At the ML-r²SCAN with HSE06 band edges level, a Si-on-vanadium substitution in lutetium orthovanadate (I41/a, tetragonal) (remark: further charges may be stable) shows a (0/-) acceptor level above the valence band of 1.1 eV.
At the ML-HSE06 level, a Nb-on-Mg substitution in CaMg2AsN (P4/mmm, tetragonal) (remark: further charges may be stable) shows a (0/-) acceptor level above the valence band of 1.3 eV.
At the ML-r²SCAN+rVV10 with HSE06 band edges level, a Mo-on-As substitution in arsenic trisulfide (P21/c, monoclinic) (remark: further charges may be stable) shows a (0/-) acceptor level above the valence band of 2.0 eV.
According to ML-HSE06, a Mn-on-Ge substitution in BeGeN2 (I-42d, tetragonal) (remark: further charges may be stable) has a (0/-) acceptor level above the valence band of 2.1 eV.
According to ML-r²SCAN with HSE06 band edges, a N-on-Te substitution in silver tellurite (P21/c, monoclinic) (remark: further charges may be stable) has a (0/-) acceptor level above the valence band of 1.1 eV.
At the ML-HSE06 level, a Li-on-Sr substitution in SrCoF4 (I41/a, tetragonal) (remark: further charges may be stable) shows a (0/-) acceptor level above the valence band of 1.0 eV.
According to ML-DD-RSH-CAM, a C-on-As substitution in SrLaAsSe (R3m, rhombohedral) (remark: further charges may be stable) has a (0/-) acceptor level above the valence band of 0.8 eV.
At the ML-r²SCAN+rVV10 with HSE06 band edges level, S vacancy in Ba3BPS7 (Pnma) (remark: further charges may be stable) shows a (0/-) acceptor level above the valence band of 2.9 eV.
According to ML-DD-RSH-CAM, Pd on Si's site in Pd2SiSe4 (I4/m) (remark: further charges may be stable) has a (0/-) acceptor level above the valence band of 0.8 eV.
At the ML-r²SCAN+rVV10 with HSE06 band edges level, a N-on-Te substitution in BiSiTe3 (P-31m, trigonal) (remark: further charges may be stable) shows a (0/-) acceptor level above the valence band of 0.0 eV.
According to ML-r²SCAN with HSE06 band edges, In on La's site in La2InN3 (C2/c) (remark: further charges may be stable) has a (0/-) acceptor level above the valence band of 2.0 eV.
According to ML-r²SCAN+rVV10 with HSE06 band edges, Ni on Ga's site in InGa2As3 (Cc) (remark: further charges may be stable) has a (0/-) acceptor level above the valence band of 0.3 eV.
According to ML-r²SCAN with HSE06 band edges, a vacant O site in HfGe2O6 (C2/c, monoclinic) (remark: further charges may be stable) has a (0/-) acceptor level above the valence band of 5.0 eV.
According to ML-HSE06, a Fe-on-In substitution in indium tantalate (P2/c, monoclinic) (remark: further charges may be stable) has a (0/-) acceptor level above the valence band of 3.4 eV.
At the ML-DD-RSH-CAM level, a Bi-on-O substitution in Ba6SnNb4O18 (R-3m, rhombohedral) (remark: further charges may be stable) shows a (0/-) acceptor level above the valence band of 3.9 eV.
According to ML-r²SCAN with HSE06 band edges, K on Ba's site in Ba4Tl2O7 (P21/c) (remark: further charges may be stable) has a (0/-) acceptor level above the valence band of 0.5 eV.
At the ML-DD-RSH-CAM level, an Ag antisite on the Ga site in silver gallium telluride (Pna21, orthorhombic) (remark: further charges may be stable) shows a (0/-) acceptor level above the valence band of 0.1 eV.
According to ML-r²SCAN with HSE06 band edges, Cu on Ga's site in CuGa3P2S2 (P-4m2) (remark: further charges may be stable) has a (0/-) acceptor level above the valence band of 0.2 eV.
According to ML-r²SCAN with HSE06 band edges, an Ag antisite on the Hg site in AgCuHgSiS4 (I-4, tetragonal) (remark: further charges may be stable) has a (0/-) acceptor level above the valence band of 0.1 eV.
According to ML-HSE06, a N-on-Pb substitution in AgPbSeF (P4/nmm, tetragonal) (remark: further charges may be stable) has a (0/-) acceptor level above the valence band of 0.4 eV.
At the ML-r²SCAN with HSE06 band edges level, an Al-on-Ti substitution in Ca3Pm2Ti5W3O25 (C2/c, monoclinic) (remark: further charges may be stable; 4f levels left out) shows a (0/-) acceptor level above the valence band of 0.9 eV.
At the ML-r²SCAN+rVV10 with HSE06 band edges level, a Th antisite on the Ra site in RaThInP3 (Cmcm, orthorhombic) (remark: further charges may be stable) shows a (0/-) acceptor level above the valence band of 1.5 eV.
At the ML-HSE06 level, a N-on-O substitution in Sr2CuGaO3S (P4/nmm, tetragonal) (remark: further charges may be stable) shows a (0/-) acceptor level above the valence band of 0.5 eV.
At the ML-DD-RSH-CAM level, Cu on Zn's site in ZnP2S6 (C2/c) (remark: further charges may be stable) shows a (0/-) acceptor level above the valence band of 1.7 eV.
At the ML-r²SCAN with HSE06 band edges level, a Sn-on-Al substitution in aluminum nitride (P63mc, hexagonal) (remark: further charges may be stable) shows a (0/-) acceptor level above the valence band of 4.5 eV.
At the ML-HSE06 level, a S-on-F substitution in Ag2Zn3F8 (C2/m, monoclinic) (remark: further charges may be stable) shows a (0/-) acceptor level above the valence band of 1.6 eV.
At the ML-HSE06 level, a vacant Hf site in hafnium carbodiimide (Pnnm, orthorhombic) (remark: further charges may be stable) shows a (0/-) acceptor level above the valence band of 1.4 eV.
At the ML-r²SCAN with HSE06 band edges level, an O interstitial in LuMg3TlZn6O11 (Imm2, orthorhombic) (remark: further charges may be stable) shows a (0/-) acceptor level above the valence band of 1.5 eV.
According to ML-r²SCAN with HSE06 band edges, N on O's site in CaTa2O6 (Pnma) (remark: further charges may be stable) has a (0/-) acceptor level above the valence band of 2.1 eV.
According to ML-r²SCAN with HSE06 band edges, an Al-on-Ti substitution in fresnoite (Ba2TiSi2O8) (remark: further charges may be stable) has a (0/-) acceptor level above the valence band of 2.2 eV.
At the ML-HSE06 level, interstitial Sb in FeSbO4 (C2/c) (remark: further charges may be stable) shows a (0/-) acceptor level above the valence band of 3.3 eV.